Surrogate-model predictions

## zinc-blende ZnTe, F_i(+1)
surrogate r2SCAN results
migration barrier: 0.75 eV